Estimates for ideal, clean interfaces

Within estimated r²SCAN+rVV10, I4/mmm In(001) on P21212 As2SO6(001) (remark: this method failed a lab check: work of separation) is found to have a work of separation per unit area of 0.32 J/m^2.
P4/mmm CoPt(001) on Pm-3m VTc(100) was studied in estimated r²SCAN+rVV10, where its work of separation per unit area equals 5.23 J/m^2.
hexagonal MoSe₂(0001) covered by rhombohedral Sr₂NI(0001) was studied in estimated r²SCAN+rVV10, where its work of separation per unit area equals 0.19 J/m^2.
tetragonal ZnGeP₂(110) covered by orthorhombic Sc₂S₃(001) was studied in estimated r²SCAN+rVV10, where its work of separation per unit area equals 1.2 J/m^2.
Within estimated r²SCAN+rVV10, hexagonal CaAgP(10-10) covered by hexagonal WSe₂(0001) is found to have a work of separation per unit area of 0.59 J/m^2.
Within estimated r²SCAN+rVV10, cubic LaP(100) covered by hexagonal YSi₂(10-10) (remark: this method failed a lab check: work of separation) is found to have a work of separation per unit area of 1.05 J/m^2.
tetragonal ThCl₄(001) covered by tetragonal MoB(001) was studied in estimated r²SCAN+rVV10 (remark: this method failed a lab check: work of separation), where its work of separation per unit area equals 0.81 J/m^2.
rhombohedral Y₆WO₁₂(01-12) covered by cubic Fe(110) was studied in estimated r²SCAN+rVV10 (remark: this method failed a lab check: work of separation), where its work of separation per unit area equals 1.21 J/m^2.